ML estimates for materials that may not exist (not simulated directly):

Crystal; Symmetry; Case; Theory; Remark; Result
triclinic InGa2N3; P1, triclinic; H_i center; ML-r2SCAN with HSE06 band edges; further charges may be stable; transition level ε(+1/0) measured from the VBM 2.02 eV
hexagonal YMg39Si7Ge7Rh15; P-6m2, hexagonal; (10-10) face; ML-r2SCAN; -; specific surface energy 1.08 J m-2
tetragonal NaNbWO6; P-42_1m, tetragonal; -; ML-r2SCAN; -; static dielectric constant 85
crystalline Zr3TiN4 on amorphous ZrO2; -; -; ML-r2SCAN; "a learned potential made the glass; this method failed a lab check"; effective workfunction Φ_eff 3.50 eV
monoclinic LaBO3; P2_1/m, monoclinic; -; ML-r2SCAN+rVV10; -; predicted energy gap 4.88 eV
interface of Al0.8125Ga0.1875As0.75Sb0.25 with Al0.5Ga0.5As, pseudomorphic on GaAs(001); -; -; ML-HSE06+SOC; this method failed a lab check; hole barrier from Al0.8125Ga0.1875As0.75Sb0.25 into Al0.5Ga0.5As 0.30 eV
SbF3; I41/a; -; ML-r2SCAN+U; -; effective mass of holes 3.7 m0
amorphous Nb0.6Hf0.4O2.3 in contact with Ge7Sn; -; -; ML-r2SCAN with hybrid band edges; "a learned potential made the glass; this method failed a lab check"; electron barrier from Ge7Sn into Nb0.6Hf0.4O2.3 1.78 eV
trigonal Ni6GaAl2; P-3m1, trigonal; (0001) face; ML-r2SCAN; -; specific surface energy 1.92 J m-2
amorphous Fe70Ge13P17; -; -; ML-r2SCAN; "a learned potential made the glass; the modulus is about 15% above a fully relaxed glass's"; tensile modulus 134 GPa
MgZnSn2As4; Pc; -; ML-r2SCAN; -; shear modulus 28.9 GPa
cubic Ra2MnNpO6; Fm-3m, cubic; -; ML-r2SCAN+U; without LO-TO splitting; highest optical phonon frequency at Γ 656 cm⁻¹
Zr(10-10) (P6_3/mmc) on top of Bi2MgO6(110) (P4_2/mnm); -; -; ML-r2SCAN+rVV10 with HSE06 band edges; this method failed a lab check; n-type Schottky barrier -0.94 eV
hexagonal ErAlTl; P-62m, hexagonal; (21-31) face; ML-r2SCAN; -; specific surface energy 0.97 J m-2
Zr3Fe2Hf7; Cmmm; -; ML-r2SCAN; -; predicted energy gap 0.00 eV
rhombohedral Pt4Bi3P5; R3, rhombohedral; -; ML-PBEsol; -; predicted energy gap 0.00 eV
amorphous Bi67Cu33 oxide; -; -; ML-r2SCAN+rVV10; a learned potential made the glass; ΔE_form -1.18 eV atom⁻¹
monoclinic VB2; C2/m, monoclinic; boron diffusion via vacancies, path: the easiest; ML-r2SCAN on a learned potential's paths; -; activation barrier for hopping 0.94 eV
Ca2La2O5; Cmcm; -; ML-r2SCAN; -; predicted energy gap 3.49 eV
monoclinic ZrCu3Si2; C2/m, monoclinic; (113) face; ML-r2SCAN; -; workfunction 4.55 eV
ErGa3 on Si(111), with segregated W; -; -; ML-r2SCAN; -; interface energy per unit area 0.73 J m-2
monolayer GeSe contacted by Cd(0001); -; -; ML-r2SCAN+rVV10 with HSE06 band edges; this method failed a lab check; n-type Schottky barrier 0.67 eV
CaSnO3(01-12) (R-3) grown on NaInSe2(10-14) (R-3m); -; -; ML-r2SCAN+rVV10; this method failed a lab check; work of separation per unit area 0.82 J m-2
cubic Ce4Si3; I-43d, cubic; -; ML-r2SCAN, quasi-harmonic to first order; -; mean linear thermal expansion coefficient at 300 K from r2SCAN 10.6 10⁻⁶/K